# Approximate values from a learned model for materials that may not exist

We ran ML-DFT-r2SCAN on PdHf₆Mg₅ (space group Immm, orthorhombic) and found that its width of hyperbolic range is 0.000 eV.
When ScAs₃S₆ (space group P3, trigonal) is calculated with ML-r2SCAN+rVV10, the Young's modulus is 31.0 GPa.
When Zn₂SiS₄ (space group R-3, rhombohedral) is calculated with ML-GW (G0W0@r2SCAN), the estimated least direct gap is 4.63 eV.
When Mg2Al5Zn19Pt2 (space group R3) is calculated with ML-DFT-r2SCAN, the interband ε2 (3 eV) is 14.2.
When Cu₃GeTa₂NbO₁₁ (space group C222₁, orthorhombic) is calculated with ML-DFT-r2SCAN, the highest longitudinal phonon frequency at gamma is 901 cm-1.
We ran ML-HSE06 + spin-orbit coupling on Si0.28125Ge0.71875/Si0.9375Sn0.0625 on Si0.5Ge0.5(001) and found that its estimated first layer's gap is 0.88 eV.
We ran ML-DFT-r2SCAN on TaNb₂Hg₂ (space group P4/mbm, tetragonal) and found that its hydrostatic bulk modulus is 145 GPa.
We ran ML-r2SCAN+rVV10 on Mg₂ZrS₃ (space group P-3m1, trigonal) and found that its hydrostatic bulk modulus is 91 GPa.